Sr₂₁AlSn₇H₁₇ (R3) / ML-r²SCAN / electron Fröhlich coupling constant 1.36
CsYGeS₄ (P2₁2₁2₁) / ML-r2SCAN+rVV10 and r2SCAN / electron Fröhlich coupling constant 3.57
Ra6NbSbO11 (Cm) / ML-r²SCAN / electron Fröhlich coupling constant 2.58
Ag2HgSiSe2S2 (Fmm2) / ML-r²SCAN / electron Fröhlich coupling constant 0.57
BiCa2GaO6 (R3) / ML-r²SCAN / electron Fröhlich coupling constant 1.58
GeAsO3H (P1) / ML-r2SCAN+rVV10 and r2SCAN / electron Fröhlich coupling constant 2.72
Al₂SnS (Cc) / ML-r²SCAN / electron Fröhlich coupling constant 0.280
CaGe₄O₉ (P321) / ML-r²SCAN / electron Fröhlich coupling constant 2.37
MgBi₂O₄ (Imma) / ML-r²SCAN / electron Fröhlich coupling constant 1.90
SrCa₂S₃ (P-3m1) / ML-r2SCAN+rVV10 and r2SCAN / electron Fröhlich coupling constant 1.60
BaCa₃Pb₂O₈ (R-3m) / ML-r²SCAN / electron Fröhlich coupling constant 1.89
Na₃AgO₂ (Cmc2₁) / ML-r²SCAN / electron Fröhlich coupling constant 2.02
NaReO4 (I41/a) / ML-r²SCAN / electron Fröhlich coupling constant 6.4
LaSF (P6₃/mmc) / ML-r²SCAN / electron Fröhlich coupling constant 2.08
Pb₂US₄Br (C2/m) / ML-r2SCAN+rVV10 and r2SCAN / electron Fröhlich coupling constant 5.4
Al₂GeS (P-1) / ML-r²SCAN / electron Fröhlich coupling constant 0.328